Machine-learning estimates for real and hypothetical materials.

1. ZnSiAs2 (I-42d), As_Si defect: ML-HSE06 hybrid DFT (remark: further charges may be stable) acceptor ionization energy (-/0) 1.48 eV